Estimates, from a fitted model

For each compound: ML-estimated Poisson's ratio; ML-estimated bulk modulus [GPa]
Ga6P = 0.24, 59
B0.048Al0.752Co6.32W0.88 = 0.29, 210
La0.4Sm0.6 = 0.27, 33
Cs0.25Ag0.75F = 0.39, 38
LaCo0.96Fe0.04O2.992 = 0.32, 150
In1 Lu1 = 0.33, 62
Cu2 Ge2 Ho2 Rh1 = 0.27, 120
cubic Al0.8Mn6.32W0.836Mo0.044 (Pm-3m) = 0.23, 150